The ML-estimated volume per atom V₀ of Pd2Se9Cl6 equals 27.1 Å³ per atom.

The ML-estimated forbidden gap of K0.5Cs1.5Se (Fm-3m) equals 2.50 eV.

The ML-estimated elastic constant C13 of H1.7Cl0.3 equals 1.57 GPa.

The ML-estimated energy of formation of OsMg3 equals 0.01 eV/atom.

The ML-estimated Debye θ of LaCoC2 equals 451 K.

The ML-estimated energy of formation of PtO0.08S1.92 equals -0.40 eV/atom.

The ML-estimated thermal conductivity of P-3m1 Ca2H3Cl equals 4.9 W/mK.

The ML-estimated energy of formation of LaAg3 equals -0.09 eV/atom.

The ML-estimated thermal conductivity of YCoSb equals 3.6 W/mK.

The ML-estimated fusion temperature of Li4La3Fe3Te2O17 equals 1316 kelvin.

The ML-estimated forbidden gap of Sc2Pt2O7 equals 1.78 eV.

The ML-estimated forbidden gap of In2Se1.69S1.31 equals 1.26 eV.